Surrogate-model predictions

formula & space group & case & functional & remark & result \\
\hline
α-Al2O3 & - & Cu_Al substitutional defect next to the Mg-on-Al substitution & surrogate HSE06 & - & fixed-charge binding energy (q = -1) 0.25 eV \\
wurtzite GaN & - & complex of a single Si atom replacing Ga and the K-on-Ga substitution at nearest-neighbour separation & surrogate HSE06 & shallow levels aren't counted & thermodynamic charge transition level (0/-1) from the valence band 1.09 eV \\
HfO2 & Pca21 & single Te atom replacing O in the first coordination shell of the Lu_Hf substitutional defect & estimated HSE06 & - & energy released by the reaction Lu_Hf(-1) + Te_O(+2) → Lu_Hf–Te_O(+1) 0.71 eV \\
romarchite (SnO) & - & first-neighbour pair formed by a single Hf atom replacing Sn and interstitial Co & ML-HSE06 & - & binding energy with pair and constituents neutral 0.13 eV \\
bulk hexagonal BN & - & Ga_B-O_i complex & surrogate HSE06 & - & binding energy when E_F lies at mid-gap 0.39 eV \\
zinc-blende GaAs & - & Cl_i-Ni_i pair & ML-predicted HSE06 & - & binding energy (positive if they attract) (Cl_i(0) + Ni_i(0) → Cl_i–Ni_i(0)) 0.43 eV \\
La2O3 & - & -1 state of O-site P with an adjacent O vacancy, hexagonal & estimated HSE06 & - & migration barrier 2.85 eV \\
InGaZnO4 & - & +2 state of Re on interstitial sites, ordered crystalline & estimated r2SCAN & - & long-range migration barrier 1.2 eV \\
SiC & - & Bi on the C site paired with a C vacancy with charge +1, 4H & ML-HSE06 & - & migration barrier 6.13 eV \\
zinc-blende GaP & F-43m & vacant Ga site next to the Y_Ga substitutional defect & estimated HSE06 & - & charge-conserving binding energy for Y_Ga(0) + v_Ga(-1) → Y_Ga–v_Ga(-1) 0.5 eV \\
HfZrO4 & Pc & La on Hf's site next to a vacancy of Zr, an ordered alloy & surrogate HSE06 & - & binding energy (positive if they attract) (La_Hf(-1) + v_Zr(-2) → La_Hf–v_Zr(-3)) 0.59 eV \\
bixbyite Sc2O3 & - & Zr replacing a Sc atom beside Zn substituting for Sc & ML-HSE06 & shallow levels aren't counted & transition level above valence band (0/-2) 5.26 eV \\